ML-DFT-r2SCAN gives sigma-Al4Ta11 a plasma frequency of 2.10 eV.
ML-r2SCAN+U gives the (11-3) surface plane of NiWO4 (nickel tungstate) [#7] a surface energy of 0.99 J/m2.
ML-DFT-r2SCAN gives Ti2Ge3Se13(10-10) surface [#194] a surface energy of 0.13 J/m2.
an ML model of the study of a defect (r2SCAN+rVV10, against HSE06's band edges) gives a Sr dopant on a Cd site in Cd3Se2S [#156] (remark: further charges may be stable) a defect's formation energy in mid-gap, under the growth that favours it of 0.92 eV.
ML-DFT-r2SCAN gives Mg2Ge2SbP3 [C2] a bulk modulus of 62 GPa.
ML-r2SCAN+rVV10 gives GaZnPS [#30] a bulk modulus of 84 GPa.
ML-DFT-r2SCAN predicts that non-crystalline Se0.41Ga0.37As0.17Hf0.05 (remark: a learned potential made the glass) has a static dielectric constant of 13.6.
ML-RPBE predicts that the (310) surface of La3Ga4Cl [I4/mcm] has an adsorption energy of N by RPBE of -1.18 eV.
ML-r2SCAN+rVV10 gives RhPTe [#198] (temperature: 300) a mean lattice thermal conductivity with one isotope of each element at 300 K by the Boltzmann equation in r2SCAN of 32 W/(m K).
ML-DFT-r2SCAN gives CoSi2 deposited on F-terminated diamond(111) an interface energy of -3.77 J/m².
ML-DFT-r2SCAN predicts that non-crystalline Si0.55Ti0.24Al0.15Zr0.06O1.93 (remark: a learned potential made the glass) has a static dielectric constant of 7.09.
ML-r2SCAN+rVV10 predicts that monolayer PtTe2 on graphite has a unrelaxed work of separation of 0.28 J/m².
ML-HSE06 + SOC gives the interface of In0.375Ga0.625As with GaAs0.8125Sb0.1875, coherently strained to (110)-oriented Ge (remark: this method failed a lab check) a hole barrier from the first layer into the second of -0.11 eV.
ML-r2SCAN+rVV10 gives C6H3N3O2Ru [#14] a hole mass of 4.3 m_e.
ML-DFT-HSE06 predicts that amorphous Y71Si29 oxynitride with 37% N (remark: a learned potential made the glass) has an estimated gap with tail states of 3.80 eV.
ML-r2SCAN+rVV10 with HSE06 band edges predicts that Os(0001) on ZnO(11−20) (wurtzite structure) has an electron barrier of 0.21 eV.